Estimates for ideal, clean interfaces

With ML-estimated r2SCAN+rVV10, we obtain for P-3m1 AgScSe2(10-12) covered by P6_3/m LaBr3(10-10) an ideal work of separation (W_sep) of 0.5 J/m².